Machine-learning estimates for real and hypothetical materials (not calculations):

When amorphous Mg43As40Ta17 oxide is calculated with ML-HSE06 (remark: a learned potential made the glass), the predicted E_g including tail states is 4.82 eV.
We ran ML-HSE06 on melt-quenched amorphous Se-Ge-S (16 at.% Ge and 11 at.% S, balance Se) (remark: a learned potential made the glass) and found that its predicted energy gap excluding band tails is 2.42 eV.
We ran ML-HSE06 on melt-quenched amorphous Ge-Te-Se-Sb (27 at.% Te, 19 at.% Se and 10 at.% Sb, balance Ge) (remark: a learned potential made the glass) and found that its predicted energy gap excluding band tails is 1.36 eV.
We ran ML-HSE06 on melt-quenched amorphous SiSrON (25.9 at.% Si, 15.2 at.% Sr, 42.4 at.% O and 16.5 at.% N) (remark: a learned potential made the glass) and found that its predicted E_g including tail states is 4.21 eV.